Machine-learning estimates, not calculations

## P6$_3$/mmc PdTe(0001) covered by Fm$\bar{3}$m Pt(100)
surrogate r²SCAN+rVV10 results
work of separation per unit area: 2.94 J/m2

## Fddd InOF(101) covered by Fm$\bar{3}$m GeTe(100)
surrogate r²SCAN+rVV10 results
work of separation per unit area: 0.55 J/m2

## I4/mmm BaO$_2$(110) covered by P$\bar{3}$1c Ti$_3$O(10$\bar{1}$1)
surrogate r²SCAN+rVV10 results
remark: this method failed a lab check: work of separation
work of separation per unit area: 5.96 J/m2

## Al(001) on W2C(111) (ζ-Fe2N structure)
surrogate r²SCAN+rVV10 results
remark: this method has passed no lab check, and failed one on pairs that react
interface separation energy: 3.21 J/m2